Estimates, from a fitted model

compound | ML-estimated formation enthalpy [eV/atom]
Pr2Mn: -0.05
Cl6MnRb4: -2.10
Fe2Ga9Sr: -0.27
tantalum(IV) bromide: -1.04
Ir0.2Cr0.8O2: -1.81
Ag2S5: -0.04
Zn3SeO6: -1.45
SiAuI7: -0.23
K3Sb5O9: -1.65
Al3V5: -0.24
Au2CdCoF9O: -1.55
NaBe2Ag2IF6: -2.41
BaSbF7: -3.08
GdI6K3 (space group Fm-3m): -1.65
NiAu3: 0.04
Fe3N2: -0.16
AsCl6Li: -0.96
Ni3Ge2: -0.32
Nb0.84V0.16Te2: -0.49
SeBr2: -0.21
disodium dimolybdate: -2.10
Br3Fe2: -0.75
Ca5Sc16W2Zn3: -0.11
B2SnS5: -0.47